Compound  Symmetry  Case  Theory  Remark  Result
NaKNi(CN)4  C2/c, No. 15  -  ML-DFT-r2SCAN  -  elastic constant (C44) 8.1 GPa
CrInTeO6  P-31c, No. 163  300 K  ML-r²SCAN+U  -  four phonon percent of heat carrying phonons scattering 2.94
LaZnCuPt3Rh6  P4/nbm, No. 125  -  ML-DFT-r2SCAN  -  interband ε2 (0.5 eV) 114
TiV3Cu2O10  P-1  -  ML-DFT-HSE06  -  reflectance below the gap 0.175
BaPtPd  P213  -  ML-DFT-r2SCAN  -  vibrational free energy (200 K) -21.5 meV/atom
ZrTe2(0001) [P-3m1] deposited on Y2O3(110) [Ia-3]  -  -  ML-r²SCAN+rVV10  -  shortest distance across 3.11 Å
GaCoGe2Pd5  P6/mmm, No. 191  -  ML-DFT-r2SCAN  -  spin polarisation of current 29 %
Ba2Mn2F11  P32  -  ML-DFT-HSE06  -  reflectance below the gap 0.0506
NiFeGe2O6  C2/c, No. 15  -  ML-r²SCAN+U  -  mean field temperature 47 K
DyCu2Al5  Immm, No. 71  -  ML-DFT-r2SCAN  4f moments left out  magnetisation 0.025 T
Sr4La2MgSi2Se12  P21  -  ML-DFT-r2SCAN  -  r2SCAN gap without the coupling 2.36 eV
AlYS3  C2/m  -  ML-r²SCAN+rVV10 and r²SCAN  -  electron Frohlich coupling 1.65